Machine-learning estimates for real and hypothetical materials (not calculations):

We ran ML-HSE06+SOC on the interface of Ga0.5625In0.4375As with ZnS0.25Se0.625Te0.125 on a (001) InP substrate (remark: this method failed a lab check) and found that its E_v(first layer) - E_v(second layer) is 0.58 eV.

We ran ML-r²SCAN on a (210)-oriented surface of InPu2TeSe2 (No. 44) and found that its surface energy σ is 0.43 J/m².

We ran ML-r²SCAN on a crystalline Nb3ZrRh4 gate electrode on a-ZrO2, with 4.5 O/nm² at the interface (remark: a learned potential made the glass) and found that its work per unit area to separate the interface without relaxation is 3.82 J/m².

We ran ML-r²SCAN on Sr3ScAl7Ga2Co (No. 187) and found that its predicted bandgap energy is 0.00 eV.

When Lu3Y on amorphous SiO2 is calculated with ML-r²SCAN (remark: a learned potential made the glass), the work per unit area to separate the interface without relaxation is 3.82 J/m².

We ran ML-HSE on a (001)-oriented surface of CuSeO4·5H2O (No. 2) (from the bulk band edges) and found that its ionisation energy is 7.96 eV.

When PrMg2Hf2 (No. 139) is calculated with ML-r²SCAN, the electrical resistivity at 300 K is 49 micro-ohm cm.

When Ti4PdC2 (No. 63) is calculated with ML-r²SCAN, the enthalpy of formation is -0.78 eV atom⁻¹.

When Cr(110)/SnS2 monolayer is calculated with ML-r2SCAN+rVV10 with HSE06 band edges (remark: this method failed a lab check), the electron Schottky barrier is 0.99 eV.

When CrC4N2H4Cl2 (No. 65) is calculated with ML-r2SCAN+rVV10, the hole effective mass m_p* is 7.1 mₑ.

When a (0001)-oriented surface of HgTi4N3 (No. 194) is calculated with ML-r²SCAN, the surface energy σ is 1.64 J/m².

We ran ML-HSE on Ag3V4Se8 (No. 8) and found that its predicted bandgap energy is 0.64 eV.

We ran ML-r²SCAN on Lu3Ni6Si2 (Im-3m) and found that its predicted bandgap energy is 0.00 eV.

When a (101)-oriented surface of Ni2ZnP (No. 62) is calculated with ML-r²SCAN, the surface energy σ is 1.30 J/m².

We ran ML-r²SCAN on the Mo host with Bi solute at T = 550 K and found that its grain boundary segregation free energy is -1.65 eV.

We ran ML-HSE on the point defect O_i in Gd12GeO20 (No. 197) (remark: further charges may be stable) and found that its E(0/-) - E_VBM is 1.86 eV.

We ran ML-r²SCAN on Pr7AlZn3Cd6Rh3 (P1) and found that its plasma frequency is 2.37 eV.

We ran ML-r2SCAN+U on K2TlV3F12 (No. 8) and found that its predicted bandgap energy is 1.34 eV.

We ran ML-r²SCAN on the Cu host with Mn solute at T = 850 K and found that its grain boundary segregation free energy is -0.23 eV.

We ran ML-HSE on Co(H3SbO4)2(H2SbO4)2 (No. 2) and found that its predicted bandgap energy is 3.09 eV.

When Al3In4NO13 (No. 130) is calculated with ML-r²SCAN, the κ_L (avg., isotopically pure, 300 K, r2SCAN-BTE) is 6.0 W m-1 K-1.

We ran ML-r2SCAN, from the Fermi surface on Sc2Ti5Pd4Rh7 (Pmmn) and found that its direction-averaged plasma frequency is 2.83 eV.

We ran ML-HSE06+SOC on In0.75Ga0.25As0.5625P0.4375/MgSe0.6875Te0.3125 on InP(001) (remark: this method failed a lab check) and found that its E_c(second layer) - E_c(first layer) is 1.04 eV.

When the point defect V_O⁰ in Ba2ScTlO5 (No. 46) (O-rich limit) is calculated with ML-r²SCAN, the energy of formation is 1.81 eV.

We ran ML-r2SCAN+rVV10 on NaZr3Te6 (No. 162) and found that its predicted bandgap energy is 0.00 eV.

When the (310) surface of Na2HfSeS2 (C2/m) (from the bulk band edges) is calculated with ML-HSE, the ionisation energy is 5.75 eV.

We ran ML-r²SCAN on Ca2Sc9Ga6Co3Pd2 (No. 8) and found that its predicted bandgap energy is 0.00 eV.

We ran ML-r2SCAN+rVV10 on Au(111)/ZrSe2 monolayer and found that its energy per unit area to separate the interface into unrelaxed slabs is 0.65 J/m².

When the point defect Se_Ge in GeO2 (No. 43) is calculated with ML-r2SCAN+rVV10 with HSE06 band edges (remark: further charges may be stable), the E(0/-) - E_VBM is 4.89 eV.

When ErH2(BH4) (No. 46) is calculated with ML-r²SCAN (remark: without LO-TO splitting), the highest Γ-point phonon frequency is 2398 1/cm.

We ran ML-r²SCAN on BiSbCl8 (No. 2) and found that its hole effective mass m_p* is 7.0 mₑ.

When K2CuVSe2S2 (No. 12) is calculated with ML-r2SCAN+rVV10, the enthalpy of formation is -1.10 eV atom⁻¹.